Calculated results with some random noise added

| Formula | Space group | System | Functional | Remark | Result |
|---|---|---|---|---|---|
| 3C-SiC | - | P on Si moving with a neighbouring V_Si [0], unpaired electrons: 1 | approximate HSE06 | - | migration energy (in all three dimensions) 4.6 eV |
| WSe2 | P63/mmc | Sn(i)(+2), bulk 2H | approximate HSE06 | r2SCAN's barrier changed by -0.26 eV from the smaller supercell to the larger, so it may not be converged in the cell's size | migration enthalpy (within the (0 0 1) plane) 1.22 eV |
| garnet Y3Al5O12 | - | interstitial S atoms, q = -2 | approximate r2SCAN | r2SCAN's barrier changed by +0.52 eV from the smaller supercell to the larger, so it may not be converged in the cell's size; In r2SCAN a form with the displaced host atom further from the guest, or the host further rearranged, lies up to 0.4 eV below the lowest compact form | kinetic barrier to long-range diffusion (along [1 -1 -1]) 1.87 eV |
| InP | F-43m | vacancy-mediated Ge_In (V_In partner), q = -2, zinc-blende | approximate r2SCAN | - | migration barrier (in all three dimensions) 2.72 eV |
| ZnO | P63mc | B migration by the interstitial mechanism, wurtzite, charge +3 | approximate r2SCAN | - | migration barrier (within the (0 0 1) plane) 1.25 eV |
| AlAs | F-43m | vacancy-mediated Ge diffusion, zinc-blende, on Al's site, paired with a vacancy of Al, charge -2 | approximate HSE06 | - | energy barrier for diffusion (excluding formation) (in all three dimensions) 2.01 eV |
| LiTaO3 | R3c | N migration by the vacancy mechanism, rhombohedral, on O's site, paired with a vacancy of O, charge +1 | approximate r2SCAN | - | energy barrier for diffusion (excluding formation) (within the (0 0 1) plane) 2.35 eV |
| rhombohedral YOF | - | interstitial Pd atom, q = +2 | approximate r2SCAN | In r2SCAN the search met a form with two or more host atoms on other elements' sites, 2.6 eV under the path's top; The r2SCAN search in 96 sites also met a path whose top is at only about 2.2 eV | migration enthalpy (within the (0 0 1) plane) 3.48 eV |
| zinc-blende CdTe | - | Pt atom at an interstitial site, q = 0 | approximate r2SCAN | - | migration enthalpy (in all three dimensions) 0.95 eV |
| InGaAs2 | - | interstitial C atom, q = 0, ordered zinc-blende, unpaired electrons: 2 | approximate r2SCAN | The search reached its limit of time before it had tried every likely hop, so a lower path is likelier than usual; In r2SCAN, with 0 unpaired electrons, a form that isn't compact lies up to 0.2 eV below the one that the barrier counts from; In r2SCAN, at the highest saddle, a mostly filled level lies 0.22 eV above the host's conduction edge, so with that method's gap the defect may not hold this charge there; In HSE06 the form with 0 unpaired electrons is 0.08 eV lower, and its own barrier is 0.68 eV | migration energy (within the (0 0 1) plane) 0.77 eV |
| hexagonal La2O3 | - | interstitially diffusing Sb carrying total charge +5 | approximate HSE06 | - | energy barrier for diffusion (excluding formation) (within the (0 0 1) plane) 2.15 eV |
| bulk hexagonal BN | - | interstitial Ti atom, q = +2, unpaired electrons: 2 | approximate r2SCAN | - | migration barrier (within the (0 0 1) plane) 0.65 eV |
| BAs | F-43m | vacancy-assisted Se on As sites (with V_As) carrying total charge 0, zinc-blende | approximate r2SCAN | In r2SCAN the search met a form with two or more host atoms on other elements' sites, 4.9 eV under the path's top; The r2SCAN search in 64 sites also met a path whose top is at only about 6.1 eV; The program warned of unstable_filling at the lowest form or on the highest hop, so an electronic state may not be the lowest; At the highest saddle the closed shell isn't the lowest electronic state | hopping barrier for long-range diffusion (in all three dimensions) 6.14 eV |